{"compound": "TlTaSe4", "space_group": "R-3", "method": "ML-r2SCAN and r2SCAN+rVV10", "static relative permittivity": 25.2}
{"compound": "LiAlAs2", "space_group": "Pca21", "method": "ML-DFT (r2SCAN)", "static relative permittivity": 16.8}